Machine-learning estimates for known or invented materials (not simulated directly):

Ga4Na4S3Se9Zn4 (Cm); ML-r2SCAN+rVV10 and r2SCAN; average longitudinal optical (LO) phonon energy 27.1 meV
AmBaO3 (C2/c); ML-r2SCAN; average longitudinal optical (LO) phonon energy 46.4 meV
BaLiMgNaP2 (Pmc21); ML-r2SCAN; average longitudinal optical (LO) phonon energy 32.8 meV
GaS2Sc (P63/mmc); ML-r2SCAN; average longitudinal optical (LO) phonon energy 30.7 meV
Cu2MnO4 (I41/a); ML-r2SCAN; average longitudinal optical (LO) phonon energy 51.0 meV
NbO(PO4) (Cc); ML-r2SCAN; average longitudinal optical (LO) phonon energy 89.0 meV
Bi2S2Se (I4/mmm); ML-r2SCAN; average longitudinal optical (LO) phonon energy 22.6 meV
Ba2S4Ti (P21/m); ML-r2SCAN+rVV10 and r2SCAN; average longitudinal optical (LO) phonon energy 23.9 meV
BaO2Zn (Pnma); ML-r2SCAN; average longitudinal optical (LO) phonon energy 49.6 meV
Br3GeRb (R3m); ML-r2SCAN+rVV10 and r2SCAN; average longitudinal optical (LO) phonon energy 20.5 meV
Ca3CdO8Pd2 (Pbam); ML-r2SCAN; average longitudinal optical (LO) phonon energy 49.1 meV
Be8Cd7HgS16 (P-1); ML-r2SCAN; average longitudinal optical (LO) phonon energy 37.9 meV